{"compound": "Ti8CoAu4N5", "space_group": "C2", "method": "ML-DFT (r2SCAN)", "magnetization M [μB/atom]": 0.001}